Properties predicted by machine learning for possibly hypothetical materials

formula	method	remark	VBO (GaP0.4375Sb0.5625 relative to In0.1875Al0.8125As) [eV]
GaP0.4375Sb0.5625/In0.1875Al0.8125As on InAs(001)	ML-HSE06 with spin–orbit coupling	this method failed a lab check	0.6